# Properties predicted by machine learning for real and hypothetical materials

We ran ML-vdW-DF-cx on trigonal F2 Tc1 (P-3, No. 147) and found that its magnetic moment is 0.000 μB/atom.
We ran ML-r²SCAN on Sr2CaReRh6B2 (R-3m) and found that its rms Fermi velocity is 3.82 ×10⁵ m/s.
We ran ML-r²SCAN on monoclinic Fe2 N10 Ti11 (Cm, No. 8) and found that its log moment slope with log volume is 2.05.
When orthorhombic C1 Ga3 In1 (Pmn21, No. 31) is calculated with ML-r²SCAN, the permittivity at 633 nm (ε2) is 27.6.
We ran ML-r²SCAN on trigonal O6 Os1 Sr1 W1 (P312, No. 149) (temp. 300 K) and found that its median free path (heat carriers) is 17.9 nm.
We ran ML-r²SCAN on cubic O19 Ra4 Sb6 (I23, No. 197) and found that its predicted least direct gap slope with log volume is -5.59 eV.
We ran ML-r²SCAN shifted to the HSE06 gap on tetragonal Ag1 F6 Fr2 (I4/mmm, No. 139) and found that its refractive index at 589 nm (along c) is 1.79.
When hexagonal Ag7 Fe8 In1 Ir8 (P-62m, No. 189) is calculated with ML-r²SCAN, the interband ε2 (1.5 eV) is 34.5.
We ran ML-r²SCAN on tetragonal Al4 P1 Sr2 Zr3 (P-4m2, No. 115) and found that its cohesive energy is 4.35 eV/atom.
When rhombohedral Pd1 S2 Ti1 (R-3m, No. 166) is calculated with ML-r²SCAN, the volume is 17.6 Å³/atom.
When monoclinic Cd8 F3 O13 (Pm, No. 6) is calculated with ML-r²SCAN+U shifted to the HSE06 gap, the efficiency of an ideal solar cell 0.5 μm thick by direct absorption is 19.0 %.
We ran ML-r²SCAN on cubic Au1 Bi2 (Fm-3m, No. 225) and found that its wavelength (dip in reflectance) is 567 nm.